These calculated values have been blurred a little, so none is exact.

Based on approximate r²SCAN (VASP, relaxed), the change in electron barrier height (ΔΦ_B,n) for C in place of Ge in the film of an a-Ti₀.₅₀(Si,Ge)0.50-on-Si₀.₅Ge₀.₅ contact (site 17 of wide sample 3, coordination 5 Ti + 1 Ge + 3 Si) is estimated at 0.0 eV.
Estimated change in electron barrier height (ΔΦ_B,n) for the amorphous Ti₀.₅₀(Si,Ge)0.50 contact to Si₀.₅Ge₀.₅ with Ge replaced by Se at film site 3 (neighbouring atoms 4 Ti and 3 Si, wide sample 3) (approximate HSE06 (VASP, unrelaxed)): about -0.1 eV.
The approximate r²SCAN (Ansatz, on VASP's structure, spin orbit: False) number for the change in electron barrier height (ΔΦ_B,n) of Sn for Si in plane 1 (site 2, with 1 Ti, 2 Ge and 2 Si as neighbours) at a contact of amorphous Ti0.50(Si,Ge)0.50 on Si0.5Ge0.5, sample 9 is about 0.2 eV.
For a system consisting of Sb for Si in plane 4 (site 1, with 4 Si as neighbours) at a contact of amorphous Ti0.33Si0.67 on Si, sample 3, the approximate HSE06 + spin-orbit coupling change in electron barrier height (ΔΦ_B,n) is about -1.04 eV.
The approximate HSE06 + spin-orbit coupling change in electron barrier height (ΔΦ_B,n) for C substituting for Si on the film side of the interface between Si and amorphous Ti₀.₅₀Si₀.₅₀ (sample 17, site 10, coordinated by 6 Ti and 1 Si) is about 0.0 eV.
Evaluating the change in electron barrier height (ΔΦ_B,n) for germanium contacted by amorphous Ti₀.₅₀Ge₀.₅₀ (sample 2) with As in place of Ge at site 1 of plane 3 (4 neighboring Ge atoms) with approximate HSE06 (VASP, unrelaxed, k points: 4) gives -0.48 eV.
Approximate r²SCAN (Ansatz, unrelaxed) | silicon contacted by amorphous Ti₀.₅₀Si₀.₅₀ (sample 1) with B in place of Si at site 1 of plane 4 (4 neighboring Si atoms) | change in electron barrier height (ΔΦ_B,n) | 0.8 eV
With the approximate r²SCAN (Ansatz, unrelaxed) functional, the change in electron barrier height (ΔΦ_B,n) for silicon contacted by amorphous Ti₀.₅₀Si₀.₅₀ (sample 26) with B in place of Si at site 1 of plane 3 (4 neighboring Si atoms) works out to about 0.45 eV.
Going by approximate HSE06 + spin-orbit coupling, the change in electron barrier height (ΔΦ_B,n) for B in place of Ge in the film of an a-Ti₀.₅₀(Si,Ge)0.50-on-Si₀.₅Ge₀.₅ contact (site 5 of wide sample 9, coordination 2 Ti + 2 Ge + 2 Si) should be 0.10 eV.
Property: change in electron barrier height (ΔΦ_B,n); system: In for Si in plane 5 (site 3, with 4 Si as neighbours) at a contact of amorphous Ti0.50Si0.50 on Si, sample 8; approximate HSE06 (VASP, unrelaxed, k points: 4, spin orbit: False) value: about 1.30 eV.
Based on approximate r²SCAN (VASP, relaxed), the change in electron barrier height (ΔΦ_B,n) for Sb_Si at the a-Ti₀.₅₀Si₀.₅₀/Si contact (sample 17, plane 2, site 4, neighbours: 3 Ti, 3 Si) is estimated at -0.21 eV.
The approximate r²SCAN (VASP, relaxed) number for the change in electron barrier height (ΔΦ_B,n) of Ga_Si at the a-Ti₀.₅₀Si₀.₅₀/Si interface (wide sample 6, layer 1, site 5, nearest neighbors: 1 Ti, 4 Si) is about 0.11 eV.
The approximate r²SCAN (VASP, unrelaxed, k points: 4) functional places the change in electron barrier height (ΔΦ_B,n) for P for Ge in plane 3 (site 2, with 3 Ge and 1 Si as neighbours) at a contact of amorphous Ni0.50(Si,Ge)0.50 on Si0.5Ge0.5, sample 3 at -0.36 eV.
The change in electron barrier height (ΔΦ_B,n) that approximate r²SCAN (VASP, relaxed) assigns to the carbon impurity in an open-volume site of an amorphous Ti₀.₅₀Si₀.₅₀ contact film on silicon (site 2, empty coordination shell, sample 8) is -0.13 eV.
Approximate r²SCAN (Ansatz, on VASP's structure) | P substituting for Si on the film side of the interface between Si and amorphous Ni₀.₅₀Si₀.₅₀ (sample 3, site 1, coordinated by 1 Ni and 3 Si) | change in electron barrier height (ΔΦ_B,n) | -0.08 eV
If approximate r²SCAN (VASP, relaxed, spin orbit: False) is used for the Sb dopant occupying void site 1, surrounded by 1 Ti and 8 Si atoms, in the film of amorphous-Ti₀.₅₀Si₀.₅₀-on-Si contact sample 25, the resulting change in electron barrier height (ΔΦ_B,n) is about 0.05 eV.
